Approximate values from a learned model (not calculations)

| Compound | Space group | Case | Method | Remark | Result |
|---|---|---|---|---|---|
| interface between a-Hf0.8Be0.2O1.31N0.33 and 4H-SiC | - | - | ML-r²SCAN with hybrid band edges | a learned potential made the glass; this method failed a lab check | conduction band discontinuity ΔEc (positive if higher in Hf0.8Be0.2O1.31N0.33) 0.46 eV |
| monoclinic Ba2CaSi2O7 | C2/c, #15 | La atom occupying a Ba lattice site (La_Ba), in the growth that favours it most | ML-r²SCAN with HSE06 band edges | further charges may be stable | defect formation energy at mid-gap -0.94 eV |
| glassy Sn29.8Mg5.3O64.9 | - | - | ML-r²SCAN+rVV10 | a learned potential made the glass | material density 6.24 g/cm3 |
| trigonal Sr4Mg12Rh3Au3 | P-3m1, #164 | - | ML-r2SCAN meta-GGA | - | formation energy per atom -0.37 eV/atom |
| glassy ZrTaNH (atomic ratio Zr:Ta:N:H = 19:19:22:40, 2.329 g/cm3) | - | - | ML-r²SCAN+rVV10 | a learned potential made the glass | E_form -0.80 eV/atom |
| a-HfSiO4–RhW interface | - | - | ML-r2SCAN meta-GGA | a learned potential made the glass | work of adhesion Wad for rigid separation 1.23 J/m^2 |
| tetragonal Fr2Rb5Li3Al10Tl6O26 | I4/mmm, #139 | - | ML-HSE06 hybrid DFT | - | estimated band-gap energy 2.99 eV |
| AlN(000-1)/YGa interface | - | - | ML-r2SCAN meta-GGA | - | interfacial energy γ 1.63 J/m^2 |
| Cm B4C(010) with a P6_3/mmc Zr(10-10) overlayer | - | - | ML-r²SCAN+rVV10 | this method failed a lab check | interface separation energy 4.99 J/m^2 |
| triclinic Ca2GaSbSe6 | P-1, #2 | - | ML-r2SCAN meta-GGA | - | average linear thermal expansivity at T = 300 K 16.1 10⁻⁶/K |
| tetragonal MgCaSi2As4 | I-4, #82 | - | ML-r2SCAN meta-GGA | - | static relative permittivity 15.3 |
| glassy GeAsTe (atomic ratio Ge:As:Te = 58:10:32) | - | - | ML-r²SCAN with HSE06's shift | a learned potential made the glass; this method failed a lab check | estimated Tauc gap 0.33 eV |
| tetragonal Ga2IrO6 | P4_2/mnm, #136 | (110) facet | an ML model of the study of adsorption in HSE06 (starting from r²SCAN's structures) | - | Ead of O using HSE06 3.11 eV |
| R-3c AlF3(0001) on P3_221 SiO2(10-10) | - | - | ML-r²SCAN+rVV10 with HSE06 band edges | - | valence band discontinuity ΔEv (positive if higher in AlF3) -2.37 eV |
| Au2Ga on AlGaN2(10-10) | - | - | ML-r²SCAN with HSE06 band edges | this method failed a lab check | φBn 1.83 eV |
| orthorhombic Hf14Si21Ni7Sn | Amm2, #38 | - | ML-r2SCAN meta-GGA | - | G-modulus 93 GPa |